Surrogate-model predictions

[ML-estimated r²SCAN+rVV10] Im-3m Fe(100) on I41/amd YSi2(101): work of separation W_sep = 4.1 J m⁻²
[ML-estimated r²SCAN+rVV10] P63/mmc NiSb(10-10) on P4/mmm PdHg(101): work of separation W_sep = 1.6 J m⁻²